Machine-learning estimates, not calculations

## wurtzite AlN, complex of the I_N substitutional defect and substitutional Hf on the Al site at nearest-neighbour separation
ML-estimated HSE06 results
remark: shallow levels aren't counted
transition level above valence band (+1/0): 4.71 eV